Estimated by a model fitted to DFT

Crystal	Space group	System	Functional	Remark	Result
bixbyite In2O3	-	nearest-neighbour configuration of a single P atom replacing O and interstitial H	ML-estimated HSE06	shallow levels aren't counted	energy of the +6/+4 transition above the valence band top 0.98 eV
zinc-blende InP	F-43m	complex of P substituting for In and an extra, interstitial Be atom	estimated HSE06	shallow levels aren't counted	+2/0 thermodynamic level (from VBM) 1.17 eV
wurtzite ZnO	-	B_Zn-Fe_i pair	ML-predicted HSE06	shallow levels aren't counted	ε(+2/+1) − E_V 2.01 eV
rhombohedral LaAlO3	R-3c	K at an Al site next to a V_O vacancy	ML-estimated HSE06	shallow levels aren't counted	+2/0 level relative to the VBM 1.15 eV
4H-SiC	-	Se on the C sublattice paired with an extra Li atom between lattice sites at nearest-neighbour distance	ML-predicted HSE06	shallow levels aren't counted	location of ε(+1/0) above the valence band edge 3.1 eV
m-HfO2	-	Nb on Hf's site next to Nb on Hf's site	estimated HSE06	shallow levels aren't counted	transition level above valence band (0/-1) 4.45 eV
α-Al2O3	-	single Al vacancy next to Sn substituting for Al	ML-HSE06	shallow levels aren't counted	energy of the +1/0 transition above the valence band top 1.12 eV
rutile TiO2	P42/mnm	C on the O site paired with a K atom occupying a Ti site	surrogate HSE06	shallow levels aren't counted	energy of the -1/-2 transition above the valence band top 2.89 eV
Hf0.5Zr0.5O2 in hafnia's polar orthorhombic form, with Hf and Zr in alternate (001) planes	-	Al on Hf's site next to W on Zr's site	estimated HSE06	shallow levels aren't counted	+1/0 level relative to the VBM 3.42 eV
tetragonal SnO	-	Y_Sn-Cr_i complex	ML-estimated HSE06	shallow levels aren't counted	transition level above valence band (+2/+1) 0.3 eV
β-Ga2O3	-	nearest-neighbor pair of a missing Ga atom and Ta replacing a Ga atom	surrogate HSE06	shallow levels aren't counted	E(+2/+1) − E_VBM 0.71 eV
zinc-blende AlAs	F-43m	silicon on the aluminum site next to a sodium atom at an interstitial site	ML-HSE06	shallow levels aren't counted	location of ε(+2/0) above the valence band edge 1.84 eV
Si-I	-	Ni at an interstitial site in the first coordination shell of substitutional O on the Si site	ML-predicted HSE06	shallow levels aren't counted	transition level above valence band (+1/0) 0.33 eV
wurtzite AlN	P63mc	Li_Al-O_i complex	ML-predicted HSE06	shallow levels aren't counted	0/-1 thermodynamic level (from VBM) 1.5 eV
2H-WS2	P63/mmc	La on the W sublattice paired with Ag on the W sublattice at nearest-neighbour distance	estimated HSE06	shallow levels aren't counted	transition level above valence band (0/-1) 0.52 eV
HfSiO4	I41/amd	Fe_Hf substitutional defect and Zr at a site normally held by Hf side by side	ML-HSE06	shallow levels aren't counted	ε(-1/-2) above the valence band maximum 4.19 eV
crystalline InGaZnO4, with Ga and Zn ordered in rows	-	Re at a site normally held by Zn and substitutional Y on the Zn site on neighbouring sites	estimated HSE06	shallow levels aren't counted	ε(+5/+4) referenced to the valence band edge 0.65 eV
zinc-blende ZnS	-	C on S's site next to S on Zn's site	ML-estimated HSE06	shallow levels aren't counted	thermodynamic charge transition level (+2/+1) from the valence band 0.41 eV
wurtzite GaN	-	Ga_i-Na_i pair	ML-estimated HSE06	shallow levels aren't counted	thermodynamic charge transition level (+4/+2) from the valence band 1.55 eV
bulk 2H-WSe2	-	single Ni interstitial in the first coordination shell of Na occupying one W site	ML-predicted HSE06	shallow levels aren't counted	transition level for -1/-2 relative to the VBM 0.9 eV
alpha-quartz SiO2	P3221	Mg on Si's site next to Nb on Si's site	ML-predicted HSE06	shallow levels aren't counted	transition level above valence band (0/-1) 2.35 eV
quartz-type GeO2	-	P_Ge substitutional defect directly beside the As_O substitutional defect	ML-predicted HSE06	shallow levels aren't counted	transition level above valence band (+1/0) 2.41 eV
SiGe, ordered as zinc blende (the real alloy is random)	-	Ga on Ge's site next to S on Ge's site	ML-HSE06	shallow levels aren't counted	ε(0/-1) referenced to the valence band edge 0.99 eV
diamond-cubic Ge	Fd-3m	complex of Bi at a Ge site and a vacancy on the Ge site	estimated HSE06	shallow levels aren't counted	transition level above valence band (-2/-3) 0.6 eV